Estimates, from a fitted model

For each compound: ML-estimated band gap [electronvolts]; ML-estimated Young modulus [GPa]; ML-estimated Debye temperature [K]; ML-estimated highest phonon frequency [cm⁻¹]
Rb2Pt0.3Pd0.7I6: 1.08, 15, 108, 200
Ti5Br11: 2.31, 29, 164, 288
KSm0.98Ho0.02GeSe4 (P2_1): 2.20, 33, 180, 288
Rb2LiGaAs2: 1.19, 43, 228, 370
Ca1.88Yb0.12Bi: 0.33, 56, 208, 213
Ga2Se1.7Te1.3: 1.67, 49, 216, 278
BaCuSO: 1.51, 69, 264, 586
Hf0.94Zr0.06PbO3: 3.58, 160, 341, 752
YbRe0.06Se0.94: 1.36, 90, 230, 157
NdCl0.9Br0.1O: 4.80, 100, 310, 496
Ba0.8Pb0.2S: 2.46, 65, 221, 221
Tl0.32Cs0.68SbSe2: 1.42, 25, 137, 214
YbZnAsO: 1.28, 100, 268, 428
Co0.75Rh0.25P3: 0.41, 280, 615, 506
K3TmSeS2: 2.92, 37, 221, 283
SrCaLu2V2O10: 3.26, 120, 392, 901